Machine-learned estimates follow: all values approximate what the named method would give, and none is a calculation or measurement. Some random noise has been added.

ML-estimated HSE06 hybrid DFT | H_{i}–P_{Se} in ZnSe (zinc(II) selenide) | binding energy (positive if they attract) (between neutral defects) | 3.22 eV
For the pair binding energy (positive = bound) for neutral defects for the Hf<sub>i</sub>–Al<sub>i</sub> pair in zinc-blende InP, the ML-estimated HSE06 hybrid DFT value is 0.46 eV.
Method: ML-estimated HSE06 hybrid DFT; property: pairing energy for neutral pair from neutral constituents (energy released on pairing); structure: a complex of a Ru interstitial defect and Se substituting for O in sinoite (Si2N2O); value: 0.4 eV.
With the ML-estimated HSE06 hybrid DFT functional, the binding energy of the complex for neutral defects (energy released on pairing) for the Cu-C pair (Cu_Zn–C_O) in wurtzite ZnO (#186) works out to 1.07 eV.
As for a pair made of tellurium-site bismuth and the silver interstitial (Bi(Te)–Ag(i)) in zinc blende CdTe (No. 216), the binding energy (positive if they attract) (between neutral defects) with ML-estimated HSE06 hybrid DFT comes out at about 1.57 eV.
If ML-estimated HSE06 hybrid DFT is used for the (Sc_{i}–Al_{i}) defect complex in sinoite (disilicon dinitride oxide), the resulting pair binding energy (energy released on pairing) for neutral pair from neutral constituents is 1.50 eV.
The entry for the phosphorus–bromine complex (P$_{O}$–Br$_{O}$) in bixbyite In$_2$O$_3$ records the ML-estimated HSE06 hybrid DFT E$_b$ (positive = bound) for neutral pair from neutral constituents as about 0.8 eV.
For reference, the ML-estimated HSE06 hybrid DFT complex binding energy (neutral defects, energy cost of separating the pair) for Ga-site La complexed with an interstitial Zr atom in zinc blende gallium(III) phosphide is 1.1 eV.
ML-estimated HSE06 hybrid DFT | C on B's site next to interstitial Cl in h-BN (P63/mmc) | pairing energy (positive = bound) for neutral pair from neutral constituents | 4.0 eV
Result for the Bᵢ-Moᵢ associate in ZB InP, ML-estimated HSE06 hybrid DFT level, binding energy (positive if they attract) (between neutral defects): about 2.2 eV.
The E_bind for neutral pair from neutral constituents (positive = bound) for the Li_Ce–Al_i pair in fluorite CeO2, according to ML-estimated HSE06 hybrid DFT, is about 5.4 eV.
We consider a nearest-neighbor Au_C–Cl_i pair in diamond (C), for which the ML-estimated HSE06 hybrid DFT E_b (neutral defects, positive = bound) is about 2.5 eV.
Based on ML-estimated HSE06 hybrid DFT, the binding energy (positive if they attract) (between neutral defects) for a Pt interstitial complexed with a S interstitial in zinc-blende CdTe (No. 216) is estimated at about 1.4 eV.
The ML-estimated HSE06 hybrid DFT complex binding energy (neutral pair from neutral constituents, energy cost of separating the pair) for the Si_O-Ta_i complex in ceria (cerium(IV) oxide) is 0.9 eV.
According to ML-estimated HSE06 hybrid DFT, the binding energy E_b (positive if bound) for neutral defects for interstitial Sc paired with interstitial Cr in OZn equals about 0.8 eV.
The ML-estimated HSE06 hybrid DFT prediction for the complex binding energy (neutral pair from neutral constituents, isolated defects minus complex) of the C_{O}–C_{Ge} center in quartz-type germania is about 1.8 eV.
Checked the ML-estimated HSE06 hybrid DFT pair binding energy for neutral pair from neutral constituents (> 0 is attractive) for a zirconium-for-aluminum substitution adjacent to a nitrogen-for-oxygen substitution (Zr_{Al}–N_{O}) in rhombohedral LaAlO₃ (R3̄c) and got 3.6 eV.
